Neural-network predictions for real and hypothetical materials

- (11-20) Ca7Pd(BO3)6 surface (R-3), from the bulk band edges: ML-DFT-HSE06 valence band maximum below the vacuum level 5.8 eV
- AgAu6Al2 (Amm2): ML-DFT-r2SCAN predicted VBM–CBM gap 0.0 eV